Estimated by a model fitted to DFT

estimated r²SCAN+rVV10 run on Pm-3m AuZn(110) on P2/c YTaO4(001) (remark: this method failed a lab check: work of separation) finished: work of separation = 0.84 J/m²
estimated r²SCAN+rVV10 run on Pm-3m MgAg(100) on Pnnm PtGe2(110) finished: work of separation = 1.83 J/m²
estimated r²SCAN+rVV10 run on tetragonal TiAl(101)/hexagonal AuSn(0001) interface finished: work of separation = 2.71 J/m²
estimated r²SCAN+rVV10 run on β-K2SO4(001)/orthorhombic InS(010) interface finished: work of separation = 0.2 J/m²